## InAs (110) covered by Ti₂N
ML-r2SCAN meta-GGA results
interfacial energy γ: 0.87 J/m²

## AlGaSb₂ (110) covered by TiPt₈
ML-r2SCAN meta-GGA results
interfacial energy γ: -0.73 J/m²

## SiGe (110) covered by Zr
ML-r2SCAN meta-GGA results
interfacial energy γ: -1.82 J/m²

## InP (001) covered by TiSe
ML-r2SCAN meta-GGA results
interfacial energy γ: 0.55 J/m²

## 3C-SiC (001) covered by NbN
ML-r2SCAN meta-GGA results
interfacial energy γ: -0.02 J/m²

## AlN (0001) covered by ZrSi
ML-r2SCAN meta-GGA results
interfacial energy γ: 2.27 J/m²

## PtGe2 on GaSb(001)
ML-r2SCAN meta-GGA results
interfacial energy γ: 0.50 J/m²

## Y3Ge5 on 6H-SiC(000-1)
ML-r2SCAN meta-GGA results
interfacial energy γ: 1.56 J/m²

## β-Ga₂O₃ (010) covered by HfSi₂
ML-r2SCAN meta-GGA results
interfacial energy γ: -0.50 J/m²

## Si (001) covered by Pd, with segregated Y
ML-r2SCAN meta-GGA results
interfacial energy γ: -3.58 J/m²

## AlGaN₂ (101̄0) covered by Lu₃Si₅
ML-r2SCAN meta-GGA results
interfacial energy γ: 0.18 J/m²

## Si (111) covered by ErPt₂, with segregated Li
ML-r2SCAN meta-GGA results
interfacial energy γ: -0.18 J/m²

## RhSi on CdS(10-10)
ML-r2SCAN meta-GGA results
interfacial energy γ: 1.48 J/m²

## GaAs (001) covered by V₃Si
ML-r2SCAN meta-GGA results
interfacial energy γ: 0.89 J/m²

## AlGaSb₂ (110) covered by TiC
ML-r2SCAN meta-GGA results
interfacial energy γ: 0.99 J/m²

## Ge (001) covered by VSn₂
ML-r2SCAN meta-GGA results
interfacial energy γ: 0.80 J/m²

## Ti5Ge3 on SiGe(110)
ML-r2SCAN meta-GGA results
interfacial energy γ: 0.80 J/m²

## ZnSe (001) covered by FeB₄
ML-r2SCAN meta-GGA results
interfacial energy γ: 2.03 J/m²

## AlGaSb₂ (110) covered by Hf₂Pd
ML-r2SCAN meta-GGA results
interfacial energy γ: 0.44 J/m²

## Ru on ZnO(000-1)
ML-r2SCAN meta-GGA results
interfacial energy γ: 2.44 J/m²

## Si (001) covered by Fe₃Pt, with segregated C
ML-r2SCAN meta-GGA results
interfacial energy γ: 1.44 J/m²

## InAs (001) covered by HfC
ML-r2SCAN meta-GGA results
interfacial energy γ: 0.83 J/m²

## AlGaN₂ (0001̄) covered by La₄Rh₃
ML-r2SCAN meta-GGA results
interfacial energy γ: 0.72 J/m²

## H-terminated diamond (110) covered by HfB₂
ML-r2SCAN meta-GGA results
interfacial energy γ: 2.20 J/m²

## Sc on AlP(001)
ML-r2SCAN meta-GGA results
interfacial energy γ: -1.75 J/m²

## CdSe (0001) covered by PdH
ML-r2SCAN meta-GGA results
interfacial energy γ: 0.29 J/m²

## Pd5B2 on InGaAs2(001)
ML-r2SCAN meta-GGA results
interfacial energy γ: 0.58 J/m²

## InGaP₂ (110) covered by PtTe
ML-r2SCAN meta-GGA results
interfacial energy γ: 0.42 J/m²

## ZrGa on ZnO(10-10)
ML-r2SCAN meta-GGA results
interfacial energy γ: -1.49 J/m²

## Ru2Si on InGaAs2(110)
ML-r2SCAN meta-GGA results
interfacial energy γ: 1.02 J/m²

## ZnSe (110) covered by IrGe
ML-r2SCAN meta-GGA results
interfacial energy γ: 1.28 J/m²

## 3C-SiC (001) covered by IrSn₂
ML-r2SCAN meta-GGA results
interfacial energy γ: 1.51 J/m²